CoRh2Se4 (C2/m)
functional: ML-HSE
estimated band gap: 0.2 eV

Bi3WPd7 intermetallic (No. 2)
functional: ML-HSE
estimated band gap: 0.0 eV

NbInAg4Rh2S6O3 (No. 5)
functional: ML-HSE
estimated band gap: 1.4 eV

N10H10O7 (No. 2)
functional: ML-HSE
estimated band gap: 3.7 eV

LaMg2Ga4Ge2AsN8 (P1)
functional: ML-HSE
estimated band gap: 2.6 eV

barium strontium zirconium oxide BaSrZr2O6 (No. 107)
functional: ML-HSE
estimated band gap: 4.9 eV

GeOBr2 (No. 52)
functional: ML-HSE
estimated band gap: 4.5 eV

strontium tantalum nitride SrTa2N4 (No. 62)
functional: ML-HSE
estimated band gap: 1.7 eV

Al5Cu2Te4As3 (No. 147)
functional: ML-GW (G₀W₀@HSE06)
estimated band gap: 1.9 eV

Ba4ZrSb4 (P-4)
functional: ML-G0W0 with spin-orbit coupling
estimated band gap: 1.4 eV

HInTeS (Cc)
functional: ML-HSE
estimated band gap: 2.1 eV

Cs2LiAlP2 (I-42m)
functional: ML-HSE
estimated band gap: 1.9 eV